Surrogate-model predictions

formula  functional  remark  work of interfacial separation [J/m²]
P213 PdGa(100) on P63/mmc CaIn2P2(0001)  ML-predicted r2SCAN+rVV10  this method failed a lab check: work of separation  2
I4/mmm K2MgH4(001) on P42/mnm GeO2(100)  ML-predicted r2SCAN+rVV10  -  0.5
cubic ScPd3(100) on a L12 Ni3Si(100) substrate  ML-predicted r2SCAN+rVV10  -  4.2
hexagonal Sr(10-10) on a monoclinic Ir4Si5(001) substrate  ML-predicted r2SCAN+rVV10  -  2.2